Rough figures, taken from calculations and perturbed at random

We ran approximate HSE06 on a pair made of a carbon vacancy and an interstitial hydrogen atom in 4H-SiC and found that its pairing energy for neutral defects (> 0 is attractive) is 2.89 eV.
We ran approximate HSE06 on a pair made of carbon at the oxygen position and yttrium at the hafnium position in HfO₂ (space group Pca2₁) and found that its pairing energy for C(O)²⁻ + Y(Hf)⁻ -> (C(O)–Y(Hf))³⁻ (> 0 is attractive) is -0.73 eV.
We ran approximate HSE06 on Al on Si's site next to B on Si's site in β-Si3N4 (space group P63/m) and found that its pairing energy for neutral defects (> 0 is attractive) is 0.96 eV.
We ran approximate HSE06 on a pair made of beryllium at the aluminum position and calcium at the aluminum position in 2H-AlN (remark: the host may rearrange around Be_Al–Ca_Al(+1)) and found that its pairing energy for Be(Al)⁰ + Ca(Al)⁺ -> (Be(Al)–Ca(Al))⁺ (> 0 is attractive) is 0.69 eV.
We ran approximate HSE06 on C on B's site next to O on N's site in BN (space group F-43m) and found that its (-/0) level relative to the valence band maximum is 5.92 eV.
We ran approximate HSE06 on a pair made of antisite arsenic on the boron sublattice and beryllium at the boron position in zinc-blende BAs and found that its (0/+) level's depth below the conduction band minimum is 1.04 eV.
We ran approximate HSE06 on a pair made of aluminum at the zirconium position and an oxygen vacancy in ordered Hf₀.₅Zr₀.₅O₂ (space group Pc) (ordered alloy phase) and found that its pairing energy for Al(Zr)⁻ + V(O)⁺ -> (Al(Zr)–V(O))⁰ (> 0 is attractive) is 0.88 eV.
When a pair made of substitutional phosphorus and substitutional phosphorus in diamond (C) is calculated with approximate HSE06 (remark: P_C–P_C(-1) has rearranged away from the named sites; the host may rearrange around P_C–P_C(-1)), the pairing energy for P(C)⁰ + P(C)⁰ + e⁻ -> (P(C)–P(C))⁻ (> 0 is attractive) is 3.27 eV.
When a pair made of aluminum at the tin position and nitrogen at the oxygen position in rutile SnO₂ is calculated with approximate HSE06, the pairing energy for Al(Sn)⁻ + N(O)⁰ -> (Al(Sn)–N(O))⁻ (> 0 is attractive) is 0.3 eV.
When a vacancy of O next to a vacancy of Si in HfSiO4 (space group I41/amd) is calculated with approximate HSE06 (remark: v_O–v_Si(+2) can rearrange into a lower defect; the host may rearrange around v_O–v_Si(+2); v_O–v_Si can rearrange into a lower defect; v_Si(+2) can rearrange into a lower defect; the host may rearrange around v_Si(+2); v_Si can rearrange into a lower defect), the pairing energy for EF at the VBM (> 0 is attractive) is 2.86 eV.
We ran approximate HSE06 on a pair made of an oxygen vacancy and an oxygen vacancy in MgO (space group Fm3̄m) and found that its pairing energy for V(O)⁰ + V(O)⁺ -> (V(O)–V(O))⁺ (> 0 is attractive) is 0.1 eV.
When a pair made of beryllium at the gallium position and an arsenic vacancy in CuAu-I ordered In₀.₅Ga₀.₅As (space group P4̄m2) (ordered alloy phase) is calculated with approximate HSE06, the pairing energy for Be(Ga)⁻ + V(As)⁺ + 2 h⁺ -> (Be(Ga)–V(As))²⁺ (> 0 is attractive) is 0.58 eV.
When Mo migration by the interstitial mechanism in In2O3 (space group Ia-3) (bixbyite, charge +3, unpaired electrons: 3) is calculated with approximate r2SCAN (remark: At the lowest form or the saddle a carrier is only weakly bound, and spreads over much of the supercell), the barrier to long-range migration in three dimensions is 2.52 eV.
We ran approximate HSE06 on a pair made of chlorine at the oxygen position and tantalum at the zirconium position in monoclinic ZrO₂ and found that its pairing energy for Cl(O)⁺ + Ta(Zr)⁰ -> (Cl(O)–Ta(Zr))⁺ (> 0 is attractive) is 0.17 eV.
We ran approximate HSE06 on a pair made of gallium at the aluminum position and lanthanum at the aluminum position in α-Al₂O₃ (space group R3̄c) and found that its (+/2+) level relative to the valence band maximum is 0.21 eV.
When a pair made of magnesium at the gallium position and zinc at the gallium position in beta-Ga₂O₃ is calculated with approximate HSE06, the (2-/-) level relative to the valence band maximum is 1.65 eV.